- RhDyGe2 [Immm]: ML-r2SCAN meta-GGA elastic constant (C66) 51.9 GPa
- MgAlIn5 [P4/mmm]: ML-r2SCAN meta-GGA elastic constant (C66) 7.5 GPa